Rough figures, taken from calculations and perturbed at random.

Based on approximate r2SCAN meta-GGA, the upper bound on the 3D migration barrier for vanadium migration by the interstitial mechanism in ZrO2 (P21/c, monoclinic, charge +5) is estimated at 2.85 eV.
If approximate r2SCAN meta-GGA is used for P<sub>i</sub> migration in ordered ferroelectric HfO<sub>4</sub>Zr (Pc, No. 7, -1 charge state), the resulting upper bound on the 3D migration barrier is about 2.02 eV.
In the case of migration of the Al<sub>La</sub>–v<sub>La</sub> pair in hexagonal La<sub>2</sub>O<sub>3</sub> (P-3m1, No. 164, -3 charge state) (remark: The lowest form's or the saddle's largest moves, in the smaller cell and then in HSE06, add up to over 0.8 Å, so HSE06's value is less sure), the upper bound on the 3D migration barrier from approximate r2SCAN meta-GGA is 1.96 eV.
The short answer is that the approximate r2SCAN meta-GGA upper bound on the 3D migration barrier for Zr migration by the interstitial mechanism in WSe2 (P63/mmc, bulk 2H, charge +2, unpaired electrons: 2) (remark: r2SCAN's barrier changed by -0.15 eV from the smaller supercell to the larger, so it may not be converged in the cell's size) is about 3.71 eV.
The approximate r2SCAN meta-GGA result for the upper bound on the 3D migration barrier of migration of the Zn<sub>Co</sub>–v<sub>Co</sub> pair in hcp Co (P6<sub>3</sub>/mmc, No. 194) is about 0.8 eV.
For the upper bound on the 3D migration barrier for migration of the Ge<sub>La</sub>–v<sub>La</sub> pair in hexagonal La<sub>2</sub>O<sub>3</sub> (P-3m1, No. 164, -2 charge state) (remark: The lowest form's or the saddle's largest moves, in the smaller cell and then in HSE06, add up to over 0.8 Å, so HSE06's value is less sure), the approximate r2SCAN meta-GGA value is about 2.88 eV.
System: Pd migration by the interstitial mechanism in Al2O3 (R-3c, corundum, charge 0); functional: approximate r2SCAN meta-GGA; upper bound on the 3D migration barrier: about 2.26 eV.
Checked the approximate r2SCAN meta-GGA upper bound on the 3D migration barrier for S<sub>i</sub> migration in rutile GeO<sub>2</sub> (P4<sub>2</sub>/mnm, No. 136, neutral) and got about 1.70 eV.
For the upper bound on the 3D migration barrier for Ag<sub>i</sub> migration in wurtzite AlN (P6<sub>3</sub>mc, No. 186, +1 charge state), the approximate r2SCAN meta-GGA value is about 1.43 eV.
Estimated upper bound on the 3D migration barrier for Sn migration by the interstitial mechanism in InGaAs2 (P-4m2, ordered zinc-blende, charge +2) (remark: In r2SCAN a form with the displaced host atom further from the guest, or the host further rearranged, lies up to 0.1 eV below the lowest compact form) (approximate r2SCAN meta-GGA): about 1.02 eV.
Density functional theory with approximate r2SCAN meta-GGA puts the upper bound on the migration barrier in the (1 0 0) plane for Sn migration by the vacancy mechanism in ZrO2 (P21/c, monoclinic, on Zr's site, paired with a vacancy of Zr, charge -4) at 2.52 eV.
With the approximate r2SCAN meta-GGA functional, the upper bound on the 3D migration barrier for In migration by the vacancy mechanism in YOF (R-3m, rhombohedral, on Y's site, paired with a vacancy of Y, charge -3) works out to 3.11 eV.
When Ni<sub>i</sub> migration in wurtzite AlN (P6<sub>3</sub>mc, No. 186, +2 charge state, unpaired electrons: 2) is treated with approximate r2SCAN meta-GGA, the upper bound on the 3D migration barrier is about 2.41 eV.
Result for Fe<sub>i</sub> migration in ordered ferroelectric HfO<sub>4</sub>Zr (Pc, No. 7, +3 charge state, unpaired electrons: 1) (remark: If the spin changes on the way, to 3 unpaired electrons, the barrier in r2SCAN in the smaller cell could be as low as 2.37 eV; If the spin changes on the way, to 5 unpaired electrons, the barrier in r2SCAN could be as low as 2.23 eV; If the spin changes on the way, to 5 unpaired electrons, the barrier in HSE06 could be as low as 2.06 eV), approximate r2SCAN meta-GGA level, upper bound on the migration barrier in the (0 1 0) plane: about 3.7 eV.
Turning to Sb<sub>i</sub> migration in wurtzite AlN (P6<sub>3</sub>mc, No. 186, -1 charge state) (remark: r2SCAN's barrier changed by +0.52 eV from the smaller supercell to the larger, so it may not be converged in the cell's size), the approximate r2SCAN meta-GGA upper bound on the 3D migration barrier amounts to about 2.3 eV.
For O<sub>i</sub> migration in ordered zinc-blende As<sub>2</sub>GaIn (P-4m2, No. 115, neutral), we find the approximate r2SCAN meta-GGA upper bound on the 3D migration barrier to be about 2.06 eV.
Within the approximate r2SCAN meta-GGA approximation, the upper bound on the 3D migration barrier for migration of the In<sub>Al</sub>–v<sub>Al</sub> pair in θ-Al<sub>2</sub>O<sub>3</sub> (C2/m, No. 12, -3 charge state) takes the value 3.22 eV.
Approximate r2SCAN meta-GGA predicts the upper bound on the migration barrier in the (0 1 0) plane for Ru<sub>i</sub> migration in polar orthorhombic HfO<sub>2</sub> (Pca2<sub>1</sub>, No. 29, +1 charge state, unpaired electrons: 1) to be 2.63 eV.
